Output of a DFT surrogate for known or invented materials (not simulated directly).

ML-HSE06 gives the point defect Gd_Zn in As3Ge2SbZn2 (space group C2) (remark: further charges may be stable; 4f levels left out) an ε(0/+) − E_v of 0.72 eV.
ML-HSE06 gives the point defect Dy_P in DyPS4 (space group I4_1/acd) (remark: further charges may be stable; 4f levels left out) an ε(0/+) − E_v of 0.82 eV.
ML-DD-RSH-CAM gives the point defect La_Ca in CaO6Y2Zr (space group R3) (remark: further charges may be stable) an ε(0/+) − E_v of 6.63 eV.
ML-r2SCAN with HSE06 band edges gives the point defect Mg_Cd in ordered Mg0.5Cd0.5Sb (space group P2_12_12_1) (remark: further charges may be stable) an ε(0/+) − E_v of 0.01 eV.